Estimates, from a fitted model

For each compound: ML-estimated Debye temperature Θ_D [K]; ML-estimated volume per atom [Å³ per atom]
GdMo₂SSi₂: 400 16.99
Ga8Lu2Tm: 255 18.71
YRh2Ga: 319 16.68
Ru0.03Ir0.97 (Fm-3m): 409 14.16
NdNi3Nb: 258 15.59
PS₂Sb₂: 193 24.7
Lu3Sn8Sb3Pt5: 216 22.8
Mo₇Hf₀.₇₅Pr₂.₂₅: 270 19.25
Pb₁.₅₉Bi₀.₄₁Pd: 155 23.6
C₂I₉Rb: 94.5 39.8
Cu₇Mg₄P₆: 339 14.82
AsBSe: 298 18.44
Ag₂BaSe₄Si: 178 25.8
CrCoF6: 364 12.12
Ca2Si3Au: 357 21.4
AgPS₂: 203 20.5
AuSi₂: 321 17.73
Au₂ScSn: 177 18.95
Fe₂La (Fd-3m, cubic): 225 18.29
LaNi: 170 22.9
BaCa₂Sb₂ (I4/mmm, tetragonal): 211 37.9
LuAl9Co2: 479 16.14
LaPt24W3: 237 15.72
La2Sr17 (R-3m): 141 53.6